According to ML-r2SCAN+rVV10, TiN(001) on top of SnO2-terminated BaSnO3(001) (remark: this method failed a lab check) has a work of separation of 2.03 J/m².

According to ML-hybrid DFT (HSE06), an Al dopant on a Zn site (Al_{Zn}) in hexagonal ZnO in P63mc (remark: further charges may be stable) has a transition level above valence band (+1/0) of 2.47 eV.

At the ML-HSE06+SOC level, the Al0.8125Ga0.1875As0.25Sb0.75/In0.25Al0.25Ga0.5As0.3125Sb0.6875 interface on a (001) AlSb substrate (remark: this method failed a lab check) shows a hole barrier from the first layer into the second of -0.20 eV.

According to ML-r2SCAN+U and HSE06, Cu2MgMn3O8 in P2 has a static permittivity of 15.0.

At the ML-HSE06+SOC level, the Hg0.6875Cd0.3125Te/GaSb interface on a (001) GaSb substrate (remark: this method failed a lab check) shows a hole barrier from the first layer into the second of -0.08 eV.

According to ML-DFT (r2SCAN), trigonal KTlTeO3 in P-3 has a static permittivity of 12.0.

According to ML-DFT (r2SCAN), rhombohedral Fe25Mo3O48 in R-3 has a shear modulus of 70 GPa.

According to ML-DD-RSH-CAM, a vacancy on the N sublattice (V_{N}) in monoclinic ordered Sc0.25Al0.75N in Cm (remark: further charges may be stable) has a transition level above valence band (+1/0) of 4.16 eV.

At the ML-r2SCAN, quasi-harmonic to first order level, cubic VCrZnGe in F-43m shows a mean linear thermal expansion at 300 K by r2SCAN of 15.9 10⁻⁶/K.

According to ML-r2SCAN+rVV10 with HSE06 band edges, ZnAl2O4(110) [Fd-3m]/Cu2O(110) [Pn-3m], coincidence cell 2 has a valence offset (film less substrate) of -2.86 eV.

According to ML-r2SCAN+rVV10 with HSE06 band edges, monolayer SnO on AuAl2(111) (remark: this method failed a lab check) has an electron barrier of 1.62 eV.

At the ML-DFT (r2SCAN) level, amorphous Si69Al27La4 oxynitride with 11% N (remark: a learned potential made the glass) shows a predicted gap with tail states of 3.77 eV.

According to ML-hybrid DFT (HSE06), trigonal BaCa2(OH)F5 in P3m1 has a predicted band gap of 7.10 eV.

At the ML-r2SCAN+rVV10 level, a-La0.56Ba0.32Sr0.12O1.28 (remark: a learned potential made the glass) shows a density of 5.66 g/cm³.

According to ML-r2SCAN+rVV10, bilayer TiTaS4 (remark: this method failed a lab check) has a work of separation of 0.339 J/m².

At the ML-r2SCAN+rVV10 with HSE06 band edges level, LaSF(001) [P4/nmm] with a Ti(0001) [P63/mmc] overlayer (remark: this method failed a lab check) shows an electron barrier of -0.32 eV.

According to ML-DFT (r2SCAN), tetragonal MgTeZn2 in I4/mmm has a plasma frequency of 5.05 eV.

According to ML-DFT (r2SCAN), the La5Si3/InGaP2(001) contact has an interface energy of -1.61 J/m².

At the ML-DFT (r2SCAN) level, a (010)-oriented orthorhombic Sc2Sr3Si4 surface in Pnma shows a work function of 3.78 eV.

According to ML-DFT (r2SCAN), hexagonal SrPtO3 in P63/mmc has an energy of formation of -1.65 eV per atom.

According to ML-DFT (r2SCAN), Y3Sc2Mg3 in Immm has a bulk modulus of 44.9 GPa.

At the ML-DFT (PBEsol) level, the (001) surface of Li2BaCu2P2 in P-4 shows an ionization potential of 1.69 eV.

According to ML-hybrid DFT (HSE06), a (001)-oriented monoclinic AgMg(SbO4)F surface in C2/c (from the bulk band edges) has an ionization potential of 8.16 eV.

At the ML-DFT (r2SCAN) level, a-HfO2 with a crystalline TiN metal gate (remark: a learned potential made the glass; this method failed a lab check) shows an effective work function of 3.67 eV.